Estimates, from a fitted model

Under ambient conditions, Co4GdSb12 has an ML-estimated Young's modulus of 138 gigapascals.
Near room temperature, the ML-estimated elastic modulus of H2RuC is 206 GPa.
Co4Nb4Si7, ML-estimated Young's modulus: 320 gigapascals (RT)